Rough figures, taken from calculations and perturbed at random

1. zinc-blende GaAs in F-43m, O_As–V_Ga pair: approximate DFT-HSE06 acceptor level (0/-) above E_v 0.54 eV
2. zinc-blende SiGe, As_Si–V_Ge pair, modeled as an ordered alloy: approximate DFT-HSE06 (remark: As_Si–v_Ge(0) can rearrange into a lower defect; As_Si–v_Ge(-1) can rearrange into a lower defect) acceptor level (0/-) above E_v 0.35 eV
3. beta-Ga₂O₃, Fe_Ga–N_O pair: approximate DFT-HSE06 (remark: the host may rearrange around Fe_Ga–N_O(+5); Fe_Ga–N_O(+5) may not be converged; the host may rearrange around Fe_Ga–N_O(+4); Fe_Ga–N_O(+4) may not be converged) transition level (5+/4+) above E_v 0.35 eV